Estimates from a network trained on simulations (not first-principles results).

At the ML-r2SCAN level, an isolated Pt impurity in hexagonal Cu (space group P6_3/mmc) shows a heat of solution ΔH_sol from the pure element of -0.53 eV. According to ML-r2SCAN, an isolated Al impurity in hexagonal Mn (space group P6_3/mmc) has a heat of solution ΔH_sol from the pure element of -0.70 eV. According to ML-r2SCAN, an isolated Pt impurity in Ag has a heat of solution ΔH_sol from the pure element of -0.01 eV. At the ML-r2SCAN level, an isolated Ge impurity in β-Co shows a heat of solution ΔH_sol from the pure element of -0.37 eV. At the ML-r2SCAN level, an isolated Rh impurity in Pd shows a heat of solution ΔH_sol from the pure element of 0.22 eV. At the ML-r2SCAN level, an isolated Sr impurity in A15 W shows a heat of solution ΔH_sol from the pure element of 6.52 eV. According to ML-r2SCAN, an isolated S impurity in body-centered cubic Al has a heat of solution ΔH_sol from the pure element of 0.80 eV. According to ML-r2SCAN, an isolated Mn impurity in cubic Nb (space group Pm-3n) has a heat of solution ΔH_sol from the pure element of 0.07 eV. At the ML-r2SCAN level, a dilute Ti solute in Ta (space group Im-3m) shows a heat of solution ΔH_sol from the pure element of 0.30 eV. At the ML-r2SCAN level, an isolated Ge impurity in cubic Ir (space group Fm-3m) shows a heat of solution ΔH_sol from the pure element of 0.46 eV. At the ML-r2SCAN level, a dilute Hf solute in Cr (space group Im-3m) shows a heat of solution ΔH_sol from the pure element of 1.44 eV.